These calculated values have been blurred a little, so none is exact

Calculations on Mg on Hf's site next to Y on Hf's site in HfZrO4 [Pc] (an ordered alloy) with approximate HSE06 (remark: Mg_Hf–Y_Hf can rearrange into a lower defect; the host may rearrange around Mg_Hf(0)) yield a binding energy of the -1 complex of 0.68 eV.
Calculations on Ga at a Mg site paired with a H_i interstitial in rock-salt MgO with approximate HSE06 yield a 0/-2 thermodynamic level (from VBM) of 6.4 eV.
With approximate HSE06, we obtain for F at an interstitial site next to F occupying one O site in monoclinic ZrO2 [P21/c] (remark: F_O–F_i(+2) can rearrange into a lower defect; F_O–F_i can rearrange into a lower defect) a +2/+1 charge-state transition energy above the VBM of 0.61 eV.
Calculations on an oxygen vacancy beside silicon at a hafnium site in polar orthorhombic HfO2 with approximate HSE06 yield an energy of the 0/-1 transition above the valence band top of 5.3 eV.